Estimates, from a fitted model

Columns: ML-estimated C44 [GPa]; ML-estimated average atomic volume [Å³]
Ba3Be2H6O8, 21.0, 11.53
Sr3Al2C3O12, 47.6, 11.35
VMo4, 97, 15.11
TiZn2C2, 77, 11.21
Sc0.946Fe3.7373Pt0.1967Sn8, 44.7, 19.02
Ni0.96Zn0.04, 123, 10.99
Ho3Ta2Br10Cl9, 7.1, 30.2
LaSbS4, 21.9, 25.0